ML estimates for known or invented materials:

[ML-hybrid DFT (HSE06)] amorphous silicon scandium oxynitride (Si₀.₈₉Sc₀.₁₁O₁.₆₉₄N₀.₁₆₈) (remark: a learned potential made the glass): estimated E_gap (incl. tail states) = 5.0 eV
[ML-hybrid DFT (HSE06)] amorphous lanthanum silicon oxynitride (La₀.₅Si₀.₅O₀.₈₇₅N₀.₅₈₃) (remark: a learned potential made the glass): estimated E_gap (incl. tail states) = 4.0 eV
[ML-hybrid DFT (HSE06)] amorphous silicon yttrium oxynitride (Si₀.₇₁Y₀.₂₉O₁.₀₄₆N₀.₅₃₉) (remark: a learned potential made the glass): estimated E_gap (incl. tail states) = 4.5 eV
[ML-hybrid DFT (HSE06)] amorphous Sb89Sc11 oxide (remark: a learned potential made the glass): estimated E_gap (incl. tail states) = 3.5 eV
[ML-DFT (r2SCAN)] amorphous silicon titanium oxynitride (Si₀.₉₆Ti₀.₀₄O₁.₆₀₇N₀.₂₆₂) (remark: a learned potential made the glass): estimated E_gap (incl. tail states) = 2.7 eV
[ML-hybrid DFT (HSE06)] amorphous Te₀.₄₄Sb₀.₃₅Si₀.₁₂Ge₀.₀₉ (remark: a learned potential made the glass): estimated Eg excluding tail states = 1.3 eV
[ML-r2SCAN+D3] amorphous Se₀.₅₆Te₀.₂₅Si₀.₁₁Sb₀.₀₈ (remark: a learned potential made the glass): estimated Eg excluding tail states = 1.3 eV
[ML-hybrid DFT (HSE06)] amorphous silicon aluminum oxynitride (Si₀.₇Al₀.₃O₀.₉₈₄N₀.₅₇₈) (remark: a learned potential made the glass): estimated E_gap (incl. tail states) = 4.6 eV
[ML-hybrid DFT (HSE06)] amorphous S₀.₇₄Ga₀.₂₆ (remark: a learned potential made the glass): estimated Eg excluding tail states = 2.4 eV
[ML-DFT (r2SCAN)] amorphous Mg₀.₄₁Al₀.₂₅Ta₀.₂₅Si₀.₀₉O₁.₅₉ (remark: a learned potential made the glass): estimated E_gap (incl. tail states) = 4.0 eV
[ML-hybrid DFT (HSE06)] amorphous Te₀.₅₈As₀.₂₆Sb₀.₁₆ (remark: a learned potential made the glass): estimated Eg excluding tail states = 1.3 eV
[ML-r2SCAN+D3] amorphous S₀.₇₄Si₀.₁₈Ge₀.₀₈ (remark: a learned potential made the glass): estimated Eg excluding tail states = 2.7 eV
[ML-DFT (r2SCAN)] amorphous lanthanum silicon strontium yttrium oxynitride (La₀.₄₇Si₀.₄₂Sr₀.₀₆Y₀.₀₅O₁.₁₈₁N₀.₃₃₃) (remark: a learned potential made the glass): estimated E_gap (incl. tail states) = 3.3 eV
[ML-r2SCAN+D3] amorphous Te₀.₅₆Ge₀.₂₁Si₀.₁₉As₀.₀₄ (remark: a learned potential made the glass): estimated Eg excluding tail states = 1.1 eV
[ML-hybrid DFT (HSE06)] amorphous Si61La31Ta8 oxide (remark: a learned potential made the glass): estimated E_gap (incl. tail states) = 5.6 eV
[ML-hybrid DFT (HSE06)] amorphous As90Ti10 oxide (remark: a learned potential made the glass): estimated E_gap (incl. tail states) = 4.4 eV